ML-r²SCAN, quasi-harmonic to first order predicts that La6Ce3N10 (R-3c) has an α_V/3 at 300 K (r2SCAN) of 10.1 ppm/°C.

ML-r2SCAN predicts that Br₂GeO₅SZr (#65) has an average linear thermal expansion coefficient at 300 K of 16.8 ppm/°C.

ML-r2SCAN gives B₁₂Li₂Ti₅ (#166) an average linear thermal expansion coefficient at 300 K of 8.3 ppm/°C.

ML-r2SCAN predicts that As₂Be (#15) has an average linear thermal expansion coefficient at 300 K of 6.4 ppm/°C.

ML-r²SCAN, quasi-harmonic to first order gives As₂K₈O₂₁Te₂Zr₃ (#1) an α_V/3 at 300 K (r2SCAN) of 10.5 ppm/°C.

ML-r2SCAN gives H₂₈C₁₄N₂O₉ (#4) an average linear thermal expansion coefficient at 300 K of 22.6 ppm/°C.

ML-r²SCAN, quasi-harmonic to first order gives C₃Ho₂W₂ (#12) an α_V/3 at 300 K (r2SCAN) of 5.3 ppm/°C.

ML-r²SCAN, quasi-harmonic to first order gives Ti2MoPt (Fm-3m) an α_V/3 at 300 K (r2SCAN) of 6.9 ppm/°C.

ML-r²SCAN, quasi-harmonic to first order gives B₂TaV (#166) an α_V/3 at 300 K (r2SCAN) of 5.1 ppm/°C.

ML-r²SCAN, quasi-harmonic to first order predicts that In₂O₁₂Y₅ (#12) has an α_V/3 at 300 K (r2SCAN) of 8.0 ppm/°C.

ML-r2SCAN predicts that B₃CrIn₃O₁₄Pu (#176) has an average linear thermal expansion coefficient at 300 K of 4.6 ppm/°C.

ML-r²SCAN, quasi-harmonic to first order predicts that Ga₂Ge₃In₄Mg₃N₁₂ (#26) has an α_V/3 at 300 K (r2SCAN) of 4.2 ppm/°C.

ML-r²SCAN, quasi-harmonic to first order predicts that Ba₂O₆ThTi (#225) has an α_V/3 at 300 K (r2SCAN) of 8.8 ppm/°C.

ML-r2SCAN predicts that O₇PaY₃ (#20) has an average linear thermal expansion coefficient at 300 K of 5.9 ppm/°C.

ML-r²SCAN, quasi-harmonic to first order gives Ba4Ce2CO10 (Cm) an α_V/3 at 300 K (r2SCAN) of 12.9 ppm/°C.

ML-r²SCAN, quasi-harmonic to first order predicts that CuGaInKNaP₃ (#1) has an α_V/3 at 300 K (r2SCAN) of 17.4 ppm/°C.

ML-r²SCAN, quasi-harmonic to first order gives Cr₃GaN₂ (#63) an α_V/3 at 300 K (r2SCAN) of 9.4 ppm/°C.

ML-r²SCAN, quasi-harmonic to first order predicts that CaCo₂O₄ (#215) has an α_V/3 at 300 K (r2SCAN) of 5.2 ppm/°C.

ML-r²SCAN, quasi-harmonic to first order gives Ba₄In₃Pt₄Sn (#123) an α_V/3 at 300 K (r2SCAN) of 14.7 ppm/°C.

ML-r²SCAN, quasi-harmonic to first order gives ThB4Se8 (C2/c) an α_V/3 at 300 K (r2SCAN) of 9.5 ppm/°C.

ML-r2SCAN predicts that CuGa (#62) has an average linear thermal expansion coefficient at 300 K of 18.8 ppm/°C.

ML-r²SCAN+rVV10, quasi-harmonic to first order predicts that BiLaTi (#129) has an α_V/3 at 300 K (r2SCAN) of 10.6 ppm/°C.

ML-r²SCAN, quasi-harmonic to first order predicts that BN₂Zr₃ (#63) has an α_V/3 at 300 K (r2SCAN) of 6.4 ppm/°C.

ML-r²SCAN, quasi-harmonic to first order predicts that IKO₆Si (#149) has an α_V/3 at 300 K (r2SCAN) of 10.3 ppm/°C.